Estimated by a model fitted to DFT

surrogate r²SCAN+rVV10 run on Zr5Ge3(10-10) (P63/mcm) grown on Mo(110) (Im-3m) finished: work of separation = 4.62 J/m²
surrogate r²SCAN+rVV10 run on Mn3Ga(001) (I4/mmm) grown on Cu3Au(111) (Pm-3m) finished: work of separation = 3.01 J/m²